Surrogate-model predictions

Compound & Functional & Remark & Work per unit area to separate the interface into two free surfaces [J/m2] \\
\hline
Fm-3m Al(100) on Pnma NdBO3(101) & ML-estimated r²SCAN+rVV10 & this method failed a lab check: work of separation & 0.7 \\
antiperovskite Sr3BiN (110) on cubic Dy2O3 (110) & ML-estimated r²SCAN+rVV10 & - & 1.1 \\
cubic YbHg (111) on cubic Fe (100) & ML-estimated r²SCAN+rVV10 & - & 2.1 \\
C2/m Hf2Te(100) on P63/mmc K3As(0001) & ML-estimated r²SCAN+rVV10 & this method failed a lab check: work of separation & 1 \\
hexagonal Pd2Ge (11-21) on orthorhombic PbO (100) & ML-estimated r²SCAN+rVV10 & this method failed a lab check: work of separation & 0.7 \\
cubic HfRu (110) on C49 ZrSi2 (010) & ML-estimated r²SCAN+rVV10 & - & 4.5 \\
rock-salt PaAs (100) on cubic Ge (100) & ML-estimated r²SCAN+rVV10 & this method failed a lab check: work of separation & 1.8 \\
trigonal SrMg2N2 (0001) on rhombohedral RbTbSe2 (0001) & ML-estimated r²SCAN+rVV10 & - & 0.2 \\
fcc Rh (110) on cubic ScS (100) & ML-estimated r²SCAN+rVV10 & - & 2.9 \\
L12 ScRh3 (100) on orthorhombic Sr2In2O5 (100) & ML-estimated r²SCAN+rVV10 & this method failed a lab check: work of separation & 2.8 \\
tetragonal WB (001) on rhombohedral NaInSe2 (11-20) & ML-estimated r²SCAN+rVV10 & this method failed a lab check: work of separation & 1.3 \\
I41/amd HfSiO4(101) on Pnma BaCO3(100) & ML-estimated r²SCAN+rVV10 & - & 0.9 \\
hexagonal Ta4AlC3 (0001) on orthorhombic Bi2SiO5 (110) & ML-estimated r²SCAN+rVV10 & this method failed a lab check: work of separation & 2.5 \\
antiperovskite Ti3InN (100) on orthorhombic PtGe (011) & ML-estimated r²SCAN+rVV10 & - & 3 \\
CsCl-type SmRh (100) on CaFe2O4-type SrY2O4 (001) & ML-estimated r²SCAN+rVV10 & this method failed a lab check: work of separation & 1.9 \\
cubic ScS (100) on monoclinic CoGe (100) & ML-estimated r²SCAN+rVV10 & - & 1.8 \\